Compound & Theory & Remark & Electron barrier from the first layer into the second layer [eV] \\
\hline
junction between BaSnO$_{3}$ and LaScO$_{3}$ (substrate: LaScO$_{3}$(001)) & an ML model of a dielectric-dependent hybrid + SOC & this method failed a lab check & 3.3 \\